Output of a DFT surrogate for possibly hypothetical materials.

1. W₃Zn₃C (Fd3̄m, No. 227): ML-r²SCAN imaginary relative permittivity (2nk) at 633 nm 23.9
2. Ba₂ThS₄ (Pbam, No. 55): ML-r2SCAN+rVV10 shifted to the HSE06 gap threshold energy for direct absorption of 1 per micrometer 3.67 eV